Estimates for ideal, clean interfaces

[ML-estimated r²SCAN+rVV10] cubic Pd (111) covered by cubic YPd3 (111): work of separation W_sep = 3.53 J m⁻²
[ML-estimated r²SCAN+rVV10] Fm-3m NbC(100) on P6/mmm YCu5(0001): work of separation W_sep = 2.51 J m⁻²